Neural-network predictions (not first-principles results)

ML-r2SCAN and PBEsol+U run on CuCdGaS3 (space group P-4) finished: high-frequency dielectric constant ε∞ = 7.8